ML estimates for possibly hypothetical materials:

We ran ML-r²SCAN on Sc2YRbH8N6 in C2/c, no. 15 and found that its volume is 11.0 Å³/atom.
When Ir2CoFeB in P4/mmm, no. 123 is calculated with ML-r²SCAN, the resistivity times mean free path is 16.0 ×10⁻¹⁶ Ω m².